# Surrogate-model predictions for possibly hypothetical materials (not first-principles results)

When the In0.375Ga0.625As/Al0.3125Ga0.6875As0.6875Sb0.3125 interface, pseudomorphic on In0.25Ga0.75As(001) is calculated with ML-HSE06+SOC (remark: this method failed a lab check), the valence band discontinuity ΔE_v (positive if higher in In0.375Ga0.625As) is -0.15 eV.
We ran ML-HSE06+SOC on Hg0.375Zn0.625Te/Hg0.375Cd0.625S0.25Te0.75 on CdTe(001) (remark: this method failed a lab check) and found that its valence band discontinuity ΔE_v (positive if higher in Hg0.375Zn0.625Te) is 0.18 eV.
When the In0.4375Al0.125Ga0.4375As/In0.3125Al0.6875As0.8125P0.1875 interface, pseudomorphic on InP(110) is calculated with ML-HSE06+SOC (remark: this method failed a lab check), the valence band discontinuity ΔE_v (positive if higher in In0.4375Al0.125Ga0.4375As) is 0.27 eV.
When the In0.0625Ga0.9375As/AlAs0.625Sb0.375 interface, pseudomorphic on GaAs0.5625P0.4375(001) is calculated with ML-HSE06+SOC (remark: this method failed a lab check), the valence band discontinuity ΔE_v (positive if higher in In0.0625Ga0.9375As) is -0.12 eV.
When AlAs/In0.1875Ga0.8125As0.625Sb0.375 on InP(001) is calculated with ML-HSE06+SOC (remark: this method failed a lab check), the valence band discontinuity ΔE_v (positive if higher in AlAs) is -0.80 eV.
When the Si0.09375Ge0.90625/Al0.6875Ga0.3125As0.6875Sb0.3125 interface, pseudomorphic on GaAs(110) is calculated with ML-HSE06+SOC (remark: this method failed a lab check), the valence band discontinuity ΔE_v (positive if higher in Si0.09375Ge0.90625) is 0.41 eV.
We ran ML-HSE06+SOC on the In0.4375Ga0.5625P/Hg0.1875Zn0.8125S0.75Te0.25 interface, pseudomorphic on ZnSe0.9375Te0.0625(001) (remark: this method failed a lab check) and found that its valence band discontinuity ΔE_v (positive if higher in In0.4375Ga0.5625P) is 0.13 eV.
When the InP/Zn0.4375Cd0.1875Mg0.375Se interface, pseudomorphic on InP(001) is calculated with ML-HSE06+SOC (remark: this method failed a lab check), the valence band discontinuity ΔE_v (positive if higher in InP) is 0.68 eV.
We ran ML-HSE06+SOC on In0.3125Al0.3125Ga0.375As0.3125P0.6875/Ge on Si0.3125Ge0.6875(001) (remark: this method failed a lab check) and found that its valence band discontinuity ΔE_v (positive if higher in In0.3125Al0.3125Ga0.375As0.3125P0.6875) is -1.00 eV.
When the Al0.125Ga0.875As/Al0.3125Ga0.6875As interface, pseudomorphic on Al0.625Ga0.375As(001) is calculated with ML-HSE06+SOC (remark: this method failed a lab check), the valence band discontinuity ΔE_v (positive if higher in Al0.125Ga0.875As) is 0.11 eV.
We ran ML-HSE06+SOC on the HgTe/In0.25Al0.75As0.625Sb0.375 interface, pseudomorphic on InP(001) (remark: this method failed a lab check) and found that its valence band discontinuity ΔE_v (positive if higher in HgTe) is 0.65 eV.
We ran ML-HSE06+SOC on the In0.3125Al0.6875N/Mg0.125Cd0.0625Zn0.8125O interface, pseudomorphic on GaN(10−10) (remark: this method failed a lab check) and found that its valence band discontinuity ΔE_v (positive if higher in In0.3125Al0.6875N) is -0.08 eV.
We ran ML-HSE06+SOC on GaAs0.25Sb0.75/In0.125Ga0.875As0.4375Sb0.5625 on InAs(001) (remark: this method failed a lab check) and found that its valence band discontinuity ΔE_v (positive if higher in GaAs0.25Sb0.75) is 0.08 eV.
When the Si0.875Sn0.125/GaP interface, pseudomorphic on GaAs(110) is calculated with ML-HSE06+SOC (remark: this method failed a lab check), the valence band discontinuity ΔE_v (positive if higher in Si0.875Sn0.125) is 0.43 eV.
When the In0.4375Al0.5625As0.8125P0.1875/Al0.25Ga0.75As0.0625Sb0.9375 interface, pseudomorphic on InP(001) is calculated with ML-HSE06+SOC (remark: this method failed a lab check), the valence band discontinuity ΔE_v (positive if higher in In0.4375Al0.5625As0.8125P0.1875) is -1.05 eV.
We ran ML-HSE06+SOC on the Al0.0625Ga0.9375N/In0.0625Al0.9375N interface, pseudomorphic on ZnO(10−10) (remark: this method failed a lab check) and found that its valence band discontinuity ΔE_v (positive if higher in Al0.0625Ga0.9375N) is 0.46 eV.